Machine-learning estimates, not calculations

Crystal  Symmetry  Case  Functional  Result
bixbyite Sc2O3  -  Ba on Sc's site next to Si on Sc's site  surrogate HSE06  pair binding energy at total charge 0 0.91 eV
monoclinic Ga2O3  -  substitutional Si on the O site in the first coordination shell of the Fe_Ga substitutional defect  ML-estimated HSE06  binding energy of the +5 complex 0.66 eV
tetragonal SrTiO3  -  nearest-neighbor pair of substitutional niobium on the titanium sublattice and a carbon atom occupying a strontium site  ML-estimated HSE06  defect-pair binding energy for C_Sr(-2) + Nb_Ti(+1) → C_Sr–Nb_Ti(-1) 0.36 eV
α-Al2O3  -  single B atom replacing Al and Na substituting for Al side by side  surrogate HSE06  pair binding energy at total charge -1 1.12 eV
HfZrO4  Pc  Ag_Hf-Zr_O complex, an ordered alloy  ML-predicted HSE06  association energy for Ag_Hf(-3) + Zr_O(+1) → Ag_Hf–Zr_O(-2) 2.04 eV
2H-WSe2  -  nearest-neighbor pair of Sb replacing a W atom and substitutional Fe on the W sublattice  estimated HSE06  pair binding energy for a Fermi level at the conduction band's bottom -0.83 eV
4H-SiC  P63mc  C_Si-Ni_C pair  ML-HSE06  complex binding energy for total charge -1 2.04 eV
InGaZnO4  P2/m  first-neighbour pair formed by Ta substituting for In and Li occupying one Zn site, an ordered alloy  estimated HSE06  binding energy (positive if they attract) (Li_Zn(-1) + Ta_In(+2) → Li_Zn–Ta_In(+1)) 0.74 eV
zinc-blende BAs  -  single Zr atom replacing B next to the Mn interstitial  ML-HSE06  binding energy (positive if they attract) (Zr_B(+1) + Mn_i(0) + e⁻ → Zr_B–Mn_i(0)) 0.45 eV
bulk hexagonal BN  -  nearest-neighbor pair of Sc at a B site and substitutional Cl on the N sublattice  estimated HSE06  binding energy associated with Cl_N(-1) + Sc_B(-1) → Cl_N–Sc_B(-2) 1.83 eV
wurtzite ZnO  -  In_Zn substitutional defect in the first coordination shell of Be at a site normally held by Zn  ML-predicted HSE06  neutral-state association energy 0.09 eV
zinc-blende GaP  -  nearest-neighbor pair of a carbon atom occupying a phosphorus site and a Be_Ga substitution  estimated HSE06  binding energy (positive if they attract) (between neutral defects) -0.41 eV